Estimates for ideal, clean interfaces

Task: estimate the ML-r2SCAN+rVV10 result for α-W(100)/RbO(011) (remark: this method failed a lab check: work of separation).
Answer: W_sep 0.46 J m⁻²

Q: What does ML-r2SCAN+rVV10 give for YI₃(0001)/BaF₂(111)?
A: The W_sep is 0.24 J m⁻².

Task: estimate the ML-r2SCAN+rVV10 result for TbTe(100)/V₃B₄(001).
Answer: W_sep 2.34 J m⁻²

Q: What does ML-r2SCAN+rVV10 give for Lu(10-10)/AgCl(100) (remark: this method failed a lab check: work of separation)?
A: The W_sep is 2.58 J m⁻².

Q: What does ML-r2SCAN+rVV10 give for K(110)/valentinite-structured Sb₂O₃(100) (remark: this method failed a lab check: a work of adhesion's change between two substrates)?
A: The W_sep is 0.51 J m⁻².

Task: estimate the ML-r2SCAN+rVV10 result for NbSb₂(001)/LiPd(10-10).
Answer: W_sep 2.71 J m⁻²

Task: estimate the ML-r2SCAN+rVV10 result for Ni₃S₂(10-11)/InSb(100) (remark: this method failed a lab check: work of separation).
Answer: W_sep 0.81 J m⁻²

Task: estimate the ML-r2SCAN+rVV10 result for NbAs(101)/BaF₂(110) (remark: this method failed a lab check: work of separation).
Answer: W_sep 0.82 J m⁻²

Task: estimate the ML-r2SCAN+rVV10 result for YB₄(100)/cubic GeTe(111) (remark: this method failed a lab check: work of separation).
Answer: W_sep 1.84 J m⁻²

Task: estimate the ML-r2SCAN+rVV10 result for Ta₂Si(112)/WSe₂(0001) (remark: this method failed a lab check: work of separation).
Answer: W_sep 1.14 J m⁻²

Task: estimate the ML-r2SCAN+rVV10 result for Li(110)/CoSi(110).
Answer: W_sep 2.28 J m⁻²

Q: What does ML-r2SCAN+rVV10 give for CuGaO₂(01-12)/Na₂PtO₂(001)?
A: The W_sep is 0.81 J m⁻².

Q: What does ML-r2SCAN+rVV10 give for CuAl₂(101)/HfS₂(0001) (remark: this method failed a lab check: work of separation)?
A: The W_sep is 0.49 J m⁻².

Q: What does ML-r2SCAN+rVV10 give for Mg(0001)/β-NaFeO2-structured MgSiN₂(100) (remark: this method failed its lab check)?
A: The W_sep is 1.48 J m⁻².

Task: estimate the ML-r2SCAN+rVV10 result for P-3m1 Ag2F(01-11) on Pnma Nb2C(100).
Answer: W_sep 2.99 J m⁻²

Q: What does ML-r2SCAN+rVV10 give for V₂B₃(010)/LuIr₂(110)?
A: The W_sep is 5.04 J m⁻².